Estimates for ideal, clean interfaces

{"formula": "P6/mmm VB2(10-11) on Pnma TlAgTe(100)", "xc": "ML-estimated r2SCAN+rVV10", "remark": "this method failed a lab check: work of separation", "W_sep [J m-2]": 0.8}